{"formula": "Sr4Pd3Au", "sg": "Pmm2", "xc": "ML-r2SCAN", "ħω_p [eV]": 3.3}
{"formula": "OsScAs", "sg": "P-62m, #189", "xc": "ML-r2SCAN", "ħω_p [eV]": 3.7}
{"formula": "Hf9Pd4Pt3Rh2", "sg": "Cmmm", "xc": "ML-r2SCAN", "ħω_p [eV]": 4.0}
{"formula": "Ni2CuS4", "sg": "Cmmm, #65", "xc": "ML-r2SCAN+rVV10", "ħω_p [eV]": 2.4}
{"formula": "ordered GeMo0.375W2.625", "sg": "C2/m, #12", "xc": "ML-r2SCAN", "ħω_p [eV]": 3.7}
{"formula": "CaAcGe3", "sg": "Cmcm", "xc": "ML-r2SCAN", "ħω_p [eV]": 3.2}
{"formula": "Cu3Cs2Se4", "sg": "C2/m, #12", "xc": "ML-r2SCAN", "plasma energy ħω_p (r2SCAN) [eV]": 2.0}
{"formula": "AlPd2Sc2", "sg": "C2/c, #15", "xc": "ML-r2SCAN", "ħω_p [eV]": 3.0}
{"formula": "SrNi5Si2", "sg": "Immm", "xc": "ML-r2SCAN", "ħω_p [eV]": 3.7}
{"formula": "MoTiN2", "sg": "P4/nmm, #129", "xc": "ML-r2SCAN", "ħω_p [eV]": 4.6}
{"formula": "Sm6Ni2As6Pd", "sg": "P63/mmc, #194", "xc": "ML-r2SCAN", "ħω_p [eV]": 2.0}
{"formula": "TiAu2CuSe4", "sg": "P-3m1, #164", "xc": "ML-r2SCAN+rVV10", "ħω_p [eV]": 2.0}
{"formula": "Ni3RhPd", "sg": "P-1", "xc": "ML-r2SCAN", "ħω_p [eV]": 4.8}
{"formula": "Pt3Ru4Pd10Ni2Fe2", "sg": "P3m1, #156", "xc": "ML-r2SCAN", "ħω_p [eV]": 4.0}
{"formula": "Cu6Pr6Sb2Te11", "sg": "I4/mmm, #139", "xc": "ML-r2SCAN", "plasma energy ħω_p (r2SCAN) [eV]": 3.2}
{"formula": "MoSn8Lu3", "sg": "P-3m1, #164", "xc": "ML-r2SCAN", "plasma energy ħω_p (r2SCAN) [eV]": 3.6}
{"formula": "FeB2Ir", "sg": "Cm, #8", "xc": "ML-r2SCAN", "ħω_p [eV]": 3.1}
{"formula": "In2Ta", "sg": "Immm, #71", "xc": "ML-r2SCAN", "ħω_p [eV]": 4.2}
{"formula": "Ga3NiHf2", "sg": "P63/mmc, #194", "xc": "ML-r2SCAN", "ħω_p [eV]": 3.2}
{"formula": "MnLa3Si2", "sg": "Pnma, #62", "xc": "ML-r2SCAN", "ħω_p [eV]": 1.2}
{"formula": "MnCoFe2", "sg": "P4/mmm", "xc": "ML-r2SCAN", "ħω_p [eV]": 4.8}
{"formula": "In2Au2ZnCa", "sg": "P-3m1, #164", "xc": "ML-r2SCAN", "ħω_p [eV]": 6.3}
{"formula": "Pt4TbBa", "sg": "F-43m, #216", "xc": "ML-r2SCAN", "ħω_p [eV]": 4.2}
{"formula": "Zn2AgCu2Ca", "sg": "Cmmm, #65", "xc": "ML-r2SCAN", "ħω_p [eV]": 6.7}